tetragonal Rb<sub>2</sub>OsBr<sub>5</sub>F (I4mm, #107); ML-r2SCAN+rVV10; E<sub>f</sub>: -1.33 eV atom⁻¹
orthorhombic LaCoO<sub>3</sub> (Pnma, #62); ML-r2SCAN+U; E<sub>f</sub>: -2.55 eV atom⁻¹